Estimates for ideal, clean interfaces

| crystal | theory | remark | work of interfacial separation [J/m2] |
|---|---|---|---|
| film of hexagonal Mg(10-10) on cubic HfB12(100) | ML-predicted r2SCAN+rVV10 | - | 2.77 |
| film of cubic Cu(111) on rhombohedral KNdTe2(10-11) | ML-predicted r2SCAN+rVV10 | this method failed a lab check: work of separation | 0.79 |
| film of tetragonal BaHI(001) on rhombohedral ScAlCO(01-12) | ML-predicted r2SCAN+rVV10 | - | 0.26 |
| film of tetragonal CuInTe2(001) on cubic ScNiBi(100) | ML-predicted r2SCAN+rVV10 | - | 1.56 |